Machine-learning estimates, not calculations

Q: What does estimated HSE06 give for the Hf monovacancy next to N at an interstitial site in monoclinic HfO2 [P21/c]?
A: The energy released by the reaction v_Hf(-2) + N_i(+1) → v_Hf–N_i(-1) is 4.72 eV.

Task: estimate the estimated HSE06 result for a single Al atom replacing Hf and one Fe atom in an interstitial position side by side in Hf0.5Zr0.5O2 in hafnia's polar orthorhombic form, with Hf and Zr in alternate (001) planes.
Answer: complex binding energy for total charge -3 0.21 eV